Mn$_{12}$AlCuSi$_{6}$S$_{2}$ in P4/mmm | ML-r2SCAN | total magnetic moment per atom 0.00 μB/atom
CsNb$_{16}$Sc$_{8}$P$_{4}$Se$_{8}$ in P$\bar{6}$m2 | ML-r2SCAN | N(E$_{F}$) 0.43 per eV per atom